Predictions of a model fitted to DFT for materials that may not exist (not first-principles results):

When GaZr2(11-20) in P6/mmm is calculated with ML-DFT (r2SCAN), the surface energy per unit area is 1.79 J m-2.
We ran ML-hybrid DFT (HSE06) on Li on Ca's site in Ca2Al2Hf2O9 in Pbcn (remark: further charges may be stable) and found that its (-1/0) defect level above the top of the valence band is 0.88 eV.
When a WSi2 (110) contact to 1L-ZrSe3 is calculated with ML-r²SCAN+rVV10 with HSE06 band edges (remark: this method failed a lab check), the electron Schottky barrier is 0.28 eV.
When Cs4NaCdP17 in P31m (temperature: 300) is calculated with ML-DFT (r2SCAN), the κL (avg., isotopically pure, 300 K, r2SCAN-BTE) is 0.39 W/(m·K).
When the Cr (110)/olivine-structured BeAl2O4 (101) interface is calculated with ML-r²SCAN+rVV10 with HSE06 band edges, the electron Schottky barrier is 4.01 eV.
We ran ML-hybrid DFT (HSE06) on Y2Rh3PtAs4 in P-4m2 and found that its estimated band gap is 0.00 eV.
We ran ML-r²SCAN+rVV10 with HSE06 band edges on the TiSi2 (001) [Cmcm]/Ga2AsP (001) [P-4m2] [zincblende (100)] contact (remark: this method failed a lab check) and found that its electron Schottky barrier is 1.17 eV.
When amorphous Sn-Sb-As (36 at.% Sb and 7 at.% As, balance Sn) is calculated with ML-r²SCAN with HSE06's shift (remark: a learned potential made the glass; this method failed a lab check), the estimated optical band gap (Tauc) is 0.27 eV.
We ran ML-DFT (LDA) on Cr5O2Ta5 in C2/m and found that its estimated band gap is 0.00 eV.
We ran ML-r²SCAN with HSE06 band edges on H_i in Y2MoO6 in P212121 (remark: further charges may be stable) and found that its (0/+1) defect level above the top of the valence band is 3.32 eV.
We ran ML-DFT (r2SCAN) on SrIn2SnO6 in R-3 (at 300 K) and found that its isotopically pure lattice thermal conductivity is 8.0 W/(m·K).
We ran ML-DFT (r2SCAN) on CaYZr2 in Cmcm and found that its bulk resistivity at room temperature is 102 μΩ cm.
When amorphous Si84Te16 oxide is calculated with ML-r²SCAN+rVV10 (remark: a learned potential made the glass), the Young's modulus E is 60 GPa.
We ran ML-DFT (r2SCAN) on CdAlSbTe in Pmc21 (temperature: 300) and found that its κL (avg., isotopically pure, 300 K, r2SCAN-BTE) is 5.7 W/(m·K).
We ran ML-r²SCAN+rVV10 on a 1T-TaS2 contact to 1L-WSe2 and found that its ideal work of separation (unrelaxed) is 0.33 J m-2.
We ran ML-r²SCAN+U+rVV10 on Mn2MoH4Cl12 in Cmmm and found that its hole effective mass is 3.2 m0.
We ran ML-r²SCAN+rVV10 on amorphous tantalum magnesium strontium oxide (Ta0.47Mg0.47Sr0.06O1.705) (remark: a learned potential made the glass) and found that its ΔE_form is -3.06 eV per atom.
When the junction between Cd0.375Zn0.625Se and GaP, coherently strained to (001)-oriented GaAs is calculated with ML-HSE06+SOC (remark: this method failed a lab check), the valence band step from GaP to Zn0.625Cd0.375Se is -0.44 eV.
When Be(BBr4)2 in C2/c is calculated with ML-r²SCAN+rVV10, the formation energy from the elements is -0.69 eV per atom.
We ran ML-DFT (r2SCAN) on amorphous Si38Mg34Ca14Al14 oxynitride with 37% N (remark: a learned potential made the glass) and found that its DC dielectric constant is 9.7.
When bilayer CuPb2O2Cl2 is calculated with ML-r²SCAN+rVV10 (remark: this method failed a lab check), the work of separation W_sep is 0.350 J m-2.
We ran ML-r²SCAN+rVV10 with HSE06 band edges on Pnma Ca2Ge(011) on Fm-3m PbS(110) and found that its valence band step from PbS to Ca2Ge is 0.79 eV.
We ran ML-DFT (r2SCAN) on Sr2Co3O8(001) in C2/m and found that its surface energy per unit area is 0.98 J m-2.
When the Ge4As2Te7 (0001) [R-3m]/Xe (111) [Fm-3m] interface is calculated with ML-r²SCAN+rVV10 with HSE06 band edges, the valence band step from Xe to Ge4As2Te7 is 3.72 eV.
When Rb2NaIrF6 in P-421m is calculated with ML-DFT (r2SCAN), the bulk modulus is 42.6 GPa.
When amorphous Ni87Y11Ti2 is calculated with ML-DFT (r2SCAN) (remark: a learned potential made the glass), the mass density ρm is 8.20 g/cm^3.
When Li2TiO3 (lithium metatitanate) in C2/c is calculated with ML-DFT (r2SCAN), the static dielectric constant is 35.5.
We ran ML-DFT (r2SCAN) on Y5HfN6 in C2/m and found that its plasma energy is 4.04 eV.
When amorphous GaTiON (27.5 at.% Ga, 13.6 at.% Ti, 40.1 at.% O and 18.9 at.% N) is calculated with an ML model of a learned potential, the ρ_mass is 4.52 g/cm^3.
When Sb3As2 in R-3m is calculated with ML-DFT-PBEsol, the bulk resistivity at room temperature is 17.7 μΩ cm.
When an amorphous Hf0.8Mg0.2O1.8 gate dielectric on 4H-SiC is calculated with ML-r²SCAN with hybrid band edges (remark: a learned potential made the glass; this method failed a lab check), the conduction-edge offset (Hf0.8Mg0.2O1.8 relative to 4H-SiC) is 0.90 eV.
We ran ML-r²SCAN+U on Zn3(AsO4)2 (zinc arsenate) in P21/c (remark: without LO-TO splitting) and found that its highest-frequency Γ mode without LO–TO splitting is 899 1/cm.